Task: estimate the ML-r²SCAN result for trigonal Al13 Sr7 (P3m1, trigonal).
Answer: plasma frequency ω_p 2.8 eV

Q: What does ML-r²SCAN give for orthorhombic Ca3 Ir8 Zr1 (Amm2, orthorhombic)?
A: The plasma frequency ω_p is 3.0 eV.

Q: What does ML-r²SCAN give for orthorhombic Cr3 Cu9 Hf2 Ir6 Mg1 (Cmmm, orthorhombic)?
A: The plasma frequency ω_p is 2.7 eV.

Q: What does ML-r²SCAN give for monoclinic La3 Mn1 Zn1 (C2/m, monoclinic)?
A: The plasma frequency ω_p is 1.9 eV.